Output of a DFT surrogate for possibly hypothetical materials.

We ran ML-r2SCAN meta-GGA on Ba6Ca2LaCu3 (P4/mmm) and found that its plasma frequency ωp is 2.13 eV.
We ran ML-r2SCAN meta-GGA on Ni2PW2Mo4 (C2/m) and found that its plasma frequency ωp is 3.52 eV.
When AuSe2 (P21/m) is calculated with ML-r2SCAN meta-GGA, the plasma frequency ωp is 0.68 eV.
We ran ML-r2SCAN meta-GGA on Mg3PdAl3Sn2 (P-62m) and found that its plasma frequency ωp is 4.62 eV.
When Mg3Ga9Ag4Pd (Cmm2) is calculated with ML-r2SCAN meta-GGA, the plasma frequency ωp is 5.11 eV.
We ran ML-r2SCAN meta-GGA on Y3PtIr2In3 (P-62m) and found that its plasma frequency ωp is 3.70 eV.
We ran ML-r2SCAN meta-GGA on ScCr6Sn5 (R-3m) and found that its plasma frequency ωp is 2.28 eV.
We ran ML-r2SCAN meta-GGA on HfMn2 (P63/mmc) and found that its plasma frequency ωp is 1.84 eV.
We ran ML-r2SCAN meta-GGA on Mg5Tl3SnIr3 (I4/mmm) and found that its plasma frequency ωp is 4.51 eV.
When LiLuSn (P63mc) is calculated with ML-r2SCAN meta-GGA, the plasma frequency ωp is 2.04 eV.
When Mg3TaNb2VC8 (R-3m) is calculated with ML-r2SCAN meta-GGA, the plasma frequency ωp is 3.35 eV.
When SmZrPt6 (P4/mmm) is calculated with ML-r2SCAN meta-GGA, the plasma frequency ωp is 3.86 eV.
We ran ML-r2SCAN meta-GGA on Hf2Zr2CuAu (P4/mmm) and found that its plasma frequency ωp is 3.44 eV.
We ran ML-r2SCAN meta-GGA on Ca4Mn3Ga (R-3m) and found that its plasma frequency ωp is 2.72 eV.
We ran ML-r2SCAN meta-GGA on TiTaWRu (P4mm) and found that its plasma frequency ωp is 5.37 eV.
When Hf3V2Zn4Ga2 (P-4) is calculated with ML-r2SCAN meta-GGA, the plasma frequency ωp is 1.77 eV.
When Y3Ag5 (Fdd2) is calculated with ML-r2SCAN meta-GGA, the plasma frequency ωp is 2.76 eV.
When SrLa14Co (Amm2) is calculated with ML-r2SCAN meta-GGA, the plasma frequency ωp is 1.60 eV.
When Sc4PdZn2Al (R-3m) is calculated with ML-r2SCAN meta-GGA, the plasma frequency ωp is 3.68 eV.
When Ca3Zn3GaAg4Rh (I4/mmm) is calculated with ML-r2SCAN meta-GGA, the plasma frequency ωp is 4.51 eV.
When TiGa2Al2 (Cmcm) is calculated with ML-r2SCAN meta-GGA, the plasma frequency ωp is 4.14 eV.
We ran ML-r2SCAN meta-GGA on Co6Ga5Ge (Cmmm) and found that its plasma frequency ωp is 4.64 eV.
We ran ML-r2SCAN meta-GGA on La4Ag3Sn (Immm) and found that its Drude plasma frequency calculated with r2SCAN is 2.59 eV.
We ran ML-r2SCAN meta-GGA on Nb6WBi (Fm-3m) and found that its plasma frequency ωp is 3.89 eV.
We ran ML-r2SCAN meta-GGA on Sc2Ni3Zn2 (R-3m) and found that its plasma frequency ωp is 4.12 eV.
We ran ML-r2SCAN meta-GGA on GdLaS (P-3m1) and found that its plasma frequency ωp is 2.18 eV.
We ran ML-r2SCAN meta-GGA on Ba6Ga7Pd7Pt8 (C2/m) and found that its plasma frequency ωp is 2.78 eV.
When Sc2BiS (R3m) is calculated with ML-r2SCAN meta-GGA, the plasma frequency ωp is 3.30 eV.
When GdIn6 (P4/nbm) is calculated with ML-r2SCAN meta-GGA, the plasma frequency ωp is 3.94 eV.
We ran ML-r2SCAN meta-GGA on Zr2V3W (R-3m) and found that its plasma frequency ωp is 3.40 eV.
When Y4Ta2Nb5 (P-1) is calculated with ML-r2SCAN meta-GGA, the plasma frequency ωp is 2.61 eV.
When NbRhPdCu (I-4m2) is calculated with ML-r2SCAN meta-GGA, the plasma frequency ωp is 4.89 eV.